{"compound": "Ca(001) on YAlO3(010) (orthorhombic perovskite structure)", "method": "ML-r²SCAN+rVV10", "remark": "this method failed a lab check", "reversible work per unit area to separate the interface into two free surfaces [J m-2]": 2.49}
{"compound": "Pd5Zn2Al", "space_group": "I4/mmm", "system": "(114) surface plane", "method": "ML-RPBE", "DFT-RPBE CO adsorption energy [eV]": -1.12}
{"compound": "amorphous C0.44Cr0.25H0.2Ta0.11 (2.006 g/cm3)", "method": "ML-r²SCAN+rVV10", "remark": "a learned potential made the glass", "Young's modulus of elasticity [GPa]": 156}
{"compound": "amorphous Sb0.45Te0.37Ge0.18", "method": "ML-r²SCAN+rVV10", "remark": "a learned potential made the glass", "ΔEf [eV per atom]": 0.08}
{"compound": "amorphous Si59Al26Ta15 oxide", "method": "an ML model of a learned potential", "mass per unit volume [g/cc]": 3.06}
{"compound": "P4/nmm ZrSiS(001) on P-4m2 Ga2AsP(100) [zincblende (110)]", "method": "ML-r²SCAN+rVV10 with HSE06 band edges", "remark": "this method failed a lab check", "ΦBn [eV]": 1.24}
{"compound": "CaCu2GeSi", "space_group": "I4mm", "method": "ML-PBEsol", "electron-phonon resistivity at 300 K [μΩ-cm]": 8.9}
{"compound": "lutetium scandate", "space_group": "Pnma", "method": "ML-HSE06", "static dielectric constant κ": 28.4}